Approximate values: calculated results with some random noise added.

Turning to an YInO3/LaGa0.75Sc0.25O3 heterostructure, coherently strained to (001)-oriented YInO3 (remark: this method failed a lab check: barrier for electrons), the approximate dielectric-dependent hybrid with spin–orbit coupling conduction band discontinuity ΔEc (positive if higher in the second layer) amounts to about 1.20 eV.
Q: What is the approximate r2SCAN highest saddle-point energy for solute jumps for diffusion of the Ni(Pt)-Vac(Pt) complex in platinum (Pt)? A: 0.85 eV.
Turning to Zn in place of Ga or In at the interface of In0.25Ga0.75N on GaN(0001) (2.85×10¹⁴ per cm²), the approximate HSE06 shift in band alignment of In0.25Ga0.75N with respect to GaN amounts to about 0.15 eV.
Modelling F as an interstitial at the interface of Si0.5Ge0.5 on Si(110) (0.6×10¹⁴ per cm²) (remark: the alloy is an ordered stand-in) with approximate r2SCAN, one finds that the ΔE_seg (bulk Si → interface) is -0.15 eV.
Approximate HSE06 puts the pairing energy (neutral defects, energy released on pairing) for a Ga–B defect pair (Ga(Ge)–B(Ge)) in germanium (Ge) at -0.25 eV.
In the approximate r2SCAN+rVV10 with HSE06 band edges description of the 2D heterostructure BiTeI/InSe, the conduction band discontinuity ΔEc (positive if higher in the top layer) is -1.0 eV.
Checked the approximate HSE06 pairing energy (neutral defects, energy released on pairing) for a N–N defect pair (N(O)–N(O)) in monoclinic gallium(III) oxide and got about 1.78 eV.
In the approximate HSE06 description of a La–C defect pair (La(Hf)–C(O)) in hafnia (HfO2) (Pca2_1), the pairing energy (C(O)′′ + La(Hf)′ → (C(O)–La(Hf))′′′, energy released on pairing) is about -1.03 eV.
Method: approximate r2SCAN with HSE06 band edges; property: ΦBn; structure: CrP2/Ge(111) (remark: this method failed its lab check); value: 0.46 eV.
The approximate HSE06 E_mig along [0 1 0] for N diffusing interstitially in θ-aluminum oxide (q=-3) is about 1.90 eV.
The approximate HSE06 (VASP, unrelaxed) prediction for the E_seg relative to the bulk of a-Ti0.62Si0.38/Si contact sample #1 with Si-site C in the film (site #7, neighbors 7 × Ti, 2 × Si) is -0.1 eV.
Approximate r2SCAN+rVV10 with HSE06 band edges conduction band discontinuity ΔEc (positive if higher in the film) for P-43m Cu3TaSe4(100) on Fm-3m Cs2TeBr6(100): 0.77 eV.
For Mg in place of Ge or Si at the interface of Si0.75Ge0.25 on Si(001) (1.69×10¹⁴ per cm²) (remark: the alloy is an ordered stand-in), the E(solute at interface) − E(solute in bulk Si0.75Ge0.25) expected from approximate r2SCAN is about 0.06 eV.
Density functional theory with approximate r2SCAN+rVV10 with HSE06 band edges puts the valence band discontinuity ΔEv (positive if higher in the film) for BiO2(100) on Y2MoO6(100) at -0.5 eV.
The metastable trap level Et − Ev (2+/+) that approximate HSE06 assigns to O vacancy in Si2N2O (Cmc21) is about 1.8 eV.
The short answer is that the approximate r2SCAN+rVV10 with HSE06 band edges conduction band discontinuity ΔEc (positive if higher in the film) for InSb(111)A on cubic HfO2(111) is -0.61 eV.
With exchange and correlation described by approximate HSE06, the trap level Et − Ev (2+/+) for Cl on C's site next to interstitial H in 4H-SiC (P63mc) is about 2.11 eV.
Note on a GaAs0.875P0.125/AlAs0.6875P0.3125 heterostructure, coherently strained to (001)-oriented GaAs: valence band discontinuity ΔEv (positive if higher in the first layer) with approximate HSE06 with spin–orbit coupling is 0.7 eV.
